non-crystalline Ta2O5-SiO2-HfO2 (molar ratio 52.7:32.1:15.3) / ML-r2SCAN+rVV10 (remark: a learned potential made the glass) / Young's modulus E 87 GPa
amorphous Ga20Ge13S58Se9 / ML-r2SCAN+rVV10 (remark: a learned potential made the glass) / Young's modulus E 24.2 GPa
In2Sc3Te (space group Cmmm) / ML-r²SCAN / ħω_p 3.08 eV
Ca3N2 (space group Ia-3), migration of the Ca interstitial, ion charge: 2, path: the easiest / ML-r2SCAN on a learned potential's paths / activation energy for migration 0.81 eV
CoGa6GdTa2 (space group Pmmm), (112) surface / ML-r²SCAN / work function Φ 4.28 eV
Hf2N7Sc5Sn2Ti (space group P4mm) / ML-DFT-LDA / estimated band gap 0.00 eV
GeSSe (space group P21/c), V_Ge migration, ion charge: 2, path: the easiest / ML-HSE06 on a learned potential's paths / activation energy for migration 0.94 eV
Ge4MgNi15 (space group P4/mmm) / ML-GGA-PBEsol / bulk modulus B0 210 GPa